* MgIn2 [P4/nmm]: ML-r2SCAN+rVV10 estimated bandgap 0.00 eV
* a-Al₂O₃ with a Ca₃Au overlayer, with 4.5 O/nm² at the interface: ML-r²SCAN (remark: a learned potential made the glass) W_sep (unrelaxed) 2.51 J/m2
* GaN(101̄0)/La₅Si₃ interface: ML-r²SCAN interfacial energy σ 0.08 J/m2
* GaInY₄O [#63]: ML-r²SCAN plasma frequency 1.20 eV
* GaN channel with an a-Tb₀.₅Zn₀.₅O₀.₇₆N₀.₃₃ dielectric: ML-r2SCAN with hybrid band edges (remark: a learned potential made the glass; this method failed a lab check; 4f levels left out) conduction band offset Ec(Tb₀.₅Zn₀.₅O₀.₇₆N₀.₃₃) − Ec(GaN) 0.17 eV
* Ca5Si2Te2 [Cmce]: ML-HSE estimated bandgap 1.47 eV
* monolayer GaSe on Pd(100): ML-r2SCAN+rVV10 with HSE06 band edges (remark: this method failed a lab check) Schottky barrier Φn 1.20 eV
* Al2MgBi [P-6m2]: ML-r²SCAN ρ(300 K) 18.8 micro-ohm cm
* CuSbPbSeS₂ [#156]: ML-r²SCAN r2SCAN high-frequency relative permittivity 15.5
* Y2Th2Mg4CdS12 [Imma], at 300 K: ML-r²SCAN isotope-pure lattice thermal conductivity (LTC) 2.46 W/(m·K)
* orthorhombic ScAlN₂(010) [wurtzite (10-10)]/cubic SrTe(100) interface: ML-r2SCAN+rVV10 with HSE06 band edges valence band offset Ev(ScAlN₂) − Ev(SrTe) -0.63 eV
* MnBeTi₂ [#123], (110)-oriented surface: ML-r²SCAN surface energy 2.30 J/m2
* SrO-SiO₂ glass (36 mol% SiO₂, balance SrO): ML-r²SCAN (remark: a learned potential made the glass) energy of formation -3.17 eV per atom
* AsIrO₃ [#6]: ML-r²SCAN E_f -0.96 eV per atom
* Co₂MnGd₂ [#65]: ML-r²SCAN shear modulus G 28.6 GPa
* amorphous Si0.8B0.2O1.63N0.18 on monolayer MoS2: ML-r2SCAN with hybrid band edges (remark: a learned potential made the glass; this method failed a lab check) conduction band offset Ec(Si₀.₈B₀.₂O₁.₆₃N₀.₁₈) − Ec(MoS₂) 3.17 eV
* F-43m BeTe(110) on Pm-3m BaSnO3(100): ML-r2SCAN+rVV10 with HSE06 band edges valence band offset Ev(BeTe) − Ev(BaSnO₃) 2.51 eV
* CuLiCO₃ [#14], (112̄)-oriented surface: ML-GGA-PBEsol VBM depth below vacuum 4.33 eV
* Ag₂Y₃Ge [#164]: ML-r²SCAN plasma frequency 2.99 eV
* Mn₃P₂S₈ [#164], lithium interstitial: ML-DD-RSH-CAM (remark: further charges may be stable) (0/+) thermodynamic transition level above the valence band edge 2.18 eV
* In0.0625Al0.5625Ga0.375N/Al0.25Ga0.75N on ZnO(10−10): ML-HSE06 with spin–orbit coupling (remark: this method failed a lab check) conduction band offset Ec(Al₀.₂₅Ga₀.₇₅N) − Ec(In₀.₀₆₂₅Al₀.₅₆₂₅Ga₀.₃₇₅N) -0.15 eV
* Ga₃LuC₃ [#194]: ML-GW (G₀W₀@r2SCAN) estimated bandgap 0.87 eV
* Ca₁₅Ge₁₆BiP₃₂ [#81]: ML-HSE estimated bandgap 0.06 eV
* SnAu₄La₅ [#65]: ML-r²SCAN plasma frequency 3.37 eV